Values estimated by a neural network.

Within ML-r2SCAN with HSE06 band edges, a Nd-for-Ba substitution in ZnBa<sub>2</sub>Si<sub>2</sub>O<sub>7</sub> (C2/c) (remark: further charges may be stable; 4f levels left out) is found to have a transition level above valence band (0/-1) of 5.39 eV.
Cu on Zr's site in CuGaZrSe3 (Cmcm) was studied in ML-DD-RSH-CAM (remark: further charges may be stable), where its transition level above valence band (0/-1) equals 0.00 eV.
A Cr-for-Si substitution in SiO<sub>2</sub> (P3<sub>2</sub>21) was studied in ML-PBE0 (remark: further charges may be stable), where its transition level above valence band (0/-1) equals 5.09 eV.
A N-for-O substitution in ZnLaAsO (P4/nmm) was studied in ML-r2SCAN with HSE06 band edges (remark: further charges may be stable), where its transition level above valence band (0/-1) equals 0.00 eV.
A W-for-Ta substitution in TaCsB<sub>2</sub>O<sub>6</sub> (Pmn2<sub>1</sub>) was studied in ML-HSE06 (remark: further charges may be stable), where its transition level above valence band (0/-1) equals 4.29 eV.
A S-for-P substitution in Be<sub>2</sub>Ge<sub>2</sub>As<sub>3</sub>P (C2) was studied in ML-HSE06 (remark: further charges may be stable), where its transition level above valence band (0/-1) equals 1.23 eV.
A K-for-Ba substitution in Ba<sub>2</sub>Ge (P422) was studied in ML-HSE06 (remark: further charges may be stable), where its transition level above valence band (0/-1) equals 0.00 eV.
Within ML-HSE06, a Be-on-B antisite in Be<sub>2</sub>BSbN<sub>4</sub> (Pmn2<sub>1</sub>) (remark: further charges may be stable) is found to have a transition level above valence band (0/-1) of 0.34 eV.
An In-for-Sn substitution in Sn<sub>2</sub>Ca<sub>5</sub>As<sub>6</sub> (Pbam) was studied in ML-r2SCAN+rVV10 with HSE06 band edges (remark: further charges may be stable), where its transition level above valence band (0/-1) equals 0.00 eV.
A vacant Se site in PtSeS (P6<sub>3</sub>mc) was studied in ML-DD-RSH-CAM (remark: further charges may be stable), where its transition level above valence band (0/-1) equals 0.91 eV.
A B self-interstitial in BaBAsO<sub>5</sub> (P3<sub>2</sub>21) was studied in ML-HSE06 (remark: further charges may be stable), where its transition level above valence band (0/-1) equals 3.58 eV.
Within ML-HSE06, an O-for-Bi substitution in Bi<sub>2</sub>Te<sub>3</sub> (R-3m) (remark: further charges may be stable) is found to have a transition level above valence band (0/-1) of 0.20 eV.
A F self-interstitial in PbSrF<sub>6</sub> (R-3) was studied in ML-r2SCAN with HSE06 band edges (remark: further charges may be stable), where its transition level above valence band (0/-1) equals 2.54 eV.
Within ML-HSE06, a Li-for-Ca substitution in Bi<sub>2</sub>Ca<sub>2</sub>O<sub>5</sub> (P2<sub>1</sub>/m) (remark: further charges may be stable) is found to have a transition level above valence band (0/-1) of 0.72 eV.
Within ML-HSE06, a Pd-on-Lu antisite in Pd<sub>2</sub>Tl<sub>2</sub>Lu<sub>4</sub>O<sub>9</sub> (P-1) (remark: further charges may be stable) is found to have a transition level above valence band (0/-1) of 0.48 eV.
Within ML-HSE06, a N substitutional in Se (P3<sub>1</sub>21) (remark: further charges may be stable) is found to have a transition level above valence band (0/-1) of 0.63 eV.
Within ML-r2SCAN+rVV10 with HSE06 band edges, Ge on P's site in Ba2AsP (Cm) (remark: further charges may be stable) is found to have a transition level above valence band (0/-1) of 0.38 eV.
A Ni-for-Ga substitution in ordered In<sub>0.25</sub>Ga<sub>0.75</sub>P (P-43m) was studied in ML-r2SCAN with HSE06 band edges (remark: further charges may be stable), where its transition level above valence band (0/-1) equals 0.52 eV.
Within ML-DD-RSH-CAM, a Ni-for-Sn substitution in SnZnAg<sub>2</sub>S<sub>4</sub> (I-42m) (remark: further charges may be stable) is found to have a transition level above valence band (0/-1) of 0.49 eV.
A P-for-S substitution in CuLaOS (P4/nmm) was studied in ML-r2SCAN with HSE06 band edges (remark: further charges may be stable), where its transition level above valence band (0/-1) equals 0.67 eV.
A Mg-for-Ga substitution in GaBiAg<sub>2</sub>O<sub>4</sub> (P-3m1) was studied in ML-r2SCAN with HSE06 band edges (remark: further charges may be stable), where its transition level above valence band (0/-1) equals 0.12 eV.
As on Se's site in Cu2SiSeS2 (Imm2) was studied in ML-HSE06 (remark: further charges may be stable), where its transition level above valence band (0/-1) equals 0.57 eV.
Within ML-HSE06, a Li-for-Mg substitution in ordered Mg<sub>0.75</sub>Cd<sub>0.25</sub>Te (P-43m) (remark: further charges may be stable) is found to have a transition level above valence band (0/-1) of 0.44 eV.
Within ML-r2SCAN with HSE06 band edges, interstitial Cd in CdBe2Se3 (Fdd2) (remark: further charges may be stable) is found to have a transition level above valence band (0/-1) of 2.86 eV.
A Cl-for-O substitution in NiSrO<sub>2</sub> (Cmcm) was studied in ML-HSE06 (remark: further charges may be stable), where its transition level above valence band (0/-1) equals 2.21 eV.
Within ML-HSE06, a Sb-for-Te substitution in zinc-blende BeTe (remark: further charges may be stable) is found to have a transition level above valence band (0/-1) of 0.60 eV.
A vanadium-for-Ca substitution in garnet-type In<sub>2</sub>Ca<sub>3</sub>Si<sub>3</sub>O<sub>12</sub> was studied in ML-r2SCAN with HSE06 band edges (remark: further charges may be stable), where its transition level above valence band (0/-1) equals 5.51 eV.
Within ML-HSE06, a Li-for-Zn substitution in AlZn<sub>2</sub>AgTe<sub>4</sub> (I-42m) (remark: further charges may be stable) is found to have a transition level above valence band (0/-1) of 0.04 eV.
Within ML-r2SCAN with HSE06 band edges, a Nb-for-Si substitution in beta-Lu<sub>2</sub>Si<sub>2</sub>O<sub>7</sub> (remark: further charges may be stable) is found to have a transition level above valence band (0/-1) of 5.48 eV.
Ni vacancy in NiSc2O4 (P-1) was studied in ML-HSE06 (remark: further charges may be stable), where its transition level above valence band (0/-1) equals 0.94 eV.
A Zn-for-Mg substitution in BeMgS<sub>2</sub> (I-42d) was studied in ML-r2SCAN with HSE06 band edges (remark: further charges may be stable), where its transition level above valence band (0/-1) equals 4.38 eV.
A Li-for-Be substitution in SnBe<sub>2</sub>GeAs<sub>4</sub> (I-4) was studied in ML-r2SCAN with HSE06 band edges (remark: further charges may be stable), where its transition level above valence band (0/-1) equals 0.03 eV.